These calculated values have been blurred a little, so none is exact.

Going by approximate r²SCAN, the (−/0) charge transition level above the VBM for C on O's site next to Si on Ga's site in beta-Ga2O3 (C2/m) should be 3.23 eV.
Based on approximate r²SCAN, the strongest segregation energy for La solute in Pd at 800 K is estimated at about -1.32 eV.
Estimated E_bind for N_{P}^0 + Si_{Ga}^+ + 2 e⁻ -> (N_{P}-Si_{Ga})^- (positive means attraction) for the nitrogen–silicon complex (N_{P}–Si_{Ga}) in cubic GaP (approximate HSE06): 0.4 eV.
In the approximate r²SCAN+rVV10 with HSE06 band edges description of the rhombohedral MgTiO3 (01-12)/orthorhombic perovskite NaMgF3 (010) interface, the valence band offset (MgTiO3 relative to NaMgF3) is about 2.2 eV.
Question: For the Sb-doped Si0.5Ge0.5/a-Ti0.50(Si,Ge)0.50 junction (wide sample 3, dopant on Si site 1 in plane 1, next to 1 Ti + 2 Ge + 2 Si), what is the impurity segregation energy from the bulk in approximate r²SCAN (VASP, relaxed)? Answer: about -0.7 eV.
Our approximate HSE06 (VASP, unrelaxed, k points: 2) estimate of the impurity segregation energy from the bulk for B for Si in plane 2 (site 1, with 1 Ge and 3 Si as neighbours) at a contact of amorphous Ti0.50(Si,Ge)0.50 on Si0.5Ge0.5, sample 13 is about -0.28 eV.
Within approximate r²SCAN, the highest TS energy among impurity hops for Vac_{Sn}-mediated Ta_{Sn} diffusion in rutile SnO2 (q = -3) comes to 3.4 eV.
Within approximate r²SCAN, the ΔE relative to the closest pair (lowest found, q = 0, d = 4.28 Å) for the fluorine–scandium complex (F_{O}–Sc_{Hf}) in monoclinic HfO2 comes to about 0.2 eV.
Within the approximate HSE06 with spin–orbit coupling approximation, the valence band offset (ZnSe0.8125Te0.1875 relative to Zn0.75Mg0.25Se) for ZnSe0.8125Te0.1875/Zn0.75Mg0.25Se on GaAs(001) takes the value 0.46 eV.
The approximate r²SCAN+rVV10 with HSE06 band edges prediction for the conduction band offset (Cu2WS4 relative to InSe) of the Cu2WS4/InSe vdW heterojunction is about 0.46 eV.
With the approximate r²SCAN functional, the highest TS energy among impurity hops for Ti migration by the vacancy mechanism in Nb (Im-3m, bcc, on Nb's site, paired with a vacancy of Nb) works out to about 0.18 eV.
This section concerns Mg on Hf's site next to interstitial Li in monoclinic HfO2 (P21/c) (remark: the host may rearrange around Mg_Hf–Li_i(+1)), whose (−/+) charge transition level below the CBM in approximate HSE06 is about 4.92 eV.
Within the approximate r²SCAN approximation, the barrier to migration in the [0 1 0] direction for Si migration by the interstitial mechanism in Al2O3 (C2/m, θ-phase, charge 0) takes the value about 1.2 eV.
The short answer is that the approximate r²SCAN transfer energy from bulk Si to bulk Si0.75Ge0.25 for Se in place of Ge or Si at the interface of Si0.75Ge0.25 on Si(110) (1.19×10¹⁴ per cm²) (remark: the alloy is an ordered stand-in) is -0.1 eV.
For the chlorine–vacancy complex (Cl_{S}–Vac_{Mo}) in molybdenite (MoS2) (P63/mmc), the approximate HSE06 E_bind for Cl_{S}^+ + Vac_{Mo}^- -> (Cl_{S}-Vac_{Mo})^0 (positive means attraction) is 1.9 eV.
The table lists the approximate r²SCAN with HSE06 band edges p-SBH for Zr2Ga on AlGaN2(0001) (remark: this method failed its lab check) as about 3.83 eV.
Note that the approximate r²SCAN vacancy formation energy E_f for Mo migration by the vacancy mechanism in Ni (Fm-3m, fcc, on Ni's site, paired with a vacancy of Ni) is 1.51 eV.
